Estimates from a network trained on simulations (not first-principles results).

Task: estimate the ML-r2SCAN with HSE06 band edges result for interstitial oxygen (Oᵢ) in BaBi₆O₂₀P₄ (P1̄) (remark: further charges may be stable).
Answer: (+/0) donor level below the conduction band 3.84 eV

Q: What does ML-r²SCAN give for MgAu₂Sr (Pnma)?
A: The electrical resistivity times electron MFP is 19.4 ×10⁻¹⁶ Ω m².

Q: What does ML-r²SCAN give for Li₄RbS₃ (I4̄m2)?
A: The average volume per atom is 19.1 A^3/atom.

Task: estimate the ML-r2SCAN + SOC result for CoRbNa₂H₆ (Fm3̄m).
Answer: spin-splitting parameter α of the valence band 0.0000 eV Å